{"compound": "Hf2PtPd3", "space_group": "P4mm", "method": "ML-DFT (r2SCAN)", "plasma frequency ω_p [eV]": 4.33}
{"compound": "Ag2GeHgS4", "space_group": "Pmn21, no. 31", "method": "ML-r2SCAN+rVV10, averaged at 300 K", "mean hole effective mass m_h* [mₑ]": 0.96}